The following values are all machine-learning estimates of the named functional's results, rather than calculations or measurements. Some random noise has been added.

ML-estimated DFT-HSE06 predicts the total binding energy (fully separated minus clustered, neutral charge states throughout) for a cluster of two B and two Bi substituted next to a vacancy in Ge to be about 3.83 eV.
The ML-estimated DFT-HSE06 attachment energy (one extra neutral interstitial joining a neutral cluster, positive if bound) for an extra Ru atom between lattice sites added to a single Te4V defect in Ge is about 1.4 eV.
For a vacancy of O next to interstitial Cl in cubic Y2O3 (Ia-3), the ML-estimated DFT-HSE06 pair binding energy for neutral defects (positive if bound) is 7.8 eV.
Within the ML-estimated r²SCAN+rVV10 approximation, the relaxed work of separation for the Pd(111)/PtCoO2(11-20) interface with B at 3/4 monolayer coverage (remark: this method has passed no lab check, and failed one on pairs that react) takes the value 3.2 J m-2.
We consider an interstitial H atom held at the N3V complex in Si, for which the ML-estimated DFT-HSE06 attachment energy (one extra neutral interstitial joining a neutral cluster, positive if bound) is about 2.8 eV.
Q: What is the ML-estimated DFT-r2SCAN segregation energy for interstitial Sc at the interface that Si(111) forms with LaOs2 (relaxed from COD 1537874) (remark: an idealized interface)? A: -2.5 eV.
